These calculated values have been blurred a little, so none is exact.

Q: What is the approximate HSE06+SOC conduction band lineup (Hg₀.₁₈₇₅Cd₀.₀₆₂₅Mg₀.₇₅Se measured from MgS₀.₅₆₂₅Te₀.₄₃₇₅) for the MgS₁₋ₓTeₓ (x = 0.4375)/Hg₀.₁₈₇₅Cd₀.₀₆₂₅Mg₀.₇₅Se heterojunction (substrate: InP(001))? A: about -1.1 eV.
Estimated change in electron Schottky barrier height for a-Ti₀.₅₀Si₀.₅₀/Si interface model 26 with B_Si in plane 4 (site 1, 4 Si in the first shell) (approximate r2SCAN (VASP, relaxed, k points: 4)): about 0.8 eV.
As for the β-Ga₂O₃/β-Al₁.₂₅In₀.₂₅Ga₀.₅O₃ heterojunction (substrate: β-Ga₂O₃(−201)), the conduction band lineup (β-Al₁.₂₅In₀.₂₅Ga₀.₅O₃ measured from β-Ga₂O₃) with approximate dielectric-dependent hybrid+SOC comes out at 0.68 eV.
Note that the approximate r2SCAN+rVV10 with HSE06 band edges valence band lineup (CaTiO₃ measured from CuInS₂) for a CaTiO₃(001) [Pnma]/CuInS₂(110) [I-42d] stack is about -2.18 eV.
The table lists the approximate HSE06 hybrid DFT ΔE (interstitial in Si₀.₅Ge₀.₅ interior minus main interface site) for O in an interfacial interstitial site of the Si₀.₅Ge₀.₅/Ge(001) heterostructure (1.55×10¹⁴ per cm²) (remark: the alloy is an ordered stand-in) as -0.03 eV.
Note on tin incorporated on the silicon site surrounded by 1 Ti, 2 Ge and 2 Si (plane 1, site 1) in sample 9 of Si₀.₅Ge₀.₅ contacted with amorphous Ti₀.₅₀(Si,Ge)0.50: segregation energy relative to the bulk with approximate r2SCAN (Ansatz, on VASP's structure, spin orbit: False) is about 0.07 eV.
For reference, the approximate HSE06 hybrid DFT E_bind (neutral pair from neutral constituents, positive means attraction) for S on the N site adjacent to a Ga monovacancy in gallium nitride (remark: S_N–v_Ga can rearrange into a lower defect) is about 4.0 eV.
Approximate HSE06 hybrid DFT | As on the Si site adjacent to a Si monovacancy in α-quartz silica (remark: As_Si–v_Si(+1) may not be converged) | (+/0) level relative to the valence band maximum | 2.82 eV
The approximate r2SCAN meta-GGA prediction for the relative energy of the most stable configuration found at 4.91 Å separation (q = +1, closest pair set to zero) of Al on the Ga site adjacent to Sn on the In site in IGZO (#10, an ordered alloy) is 0.04 eV.
Approximate HSE06 hybrid DFT predicts the E_bind (EF at the CBM, positive means attraction) for Ga on the Si site adjacent to Ge on the Si site in 4H-silicon carbide to be 0.0 eV.
For Na on the Zn site adjacent to a Zn monovacancy in zincblende zinc sulfide (remark: the host may rearrange around Na_Zn–v_Zn(0); Na_Zn–v_Zn can rearrange into a lower defect), the (0/−) level's depth below the conduction band minimum at the approximate HSE06 hybrid DFT level of theory is about 2.7 eV.
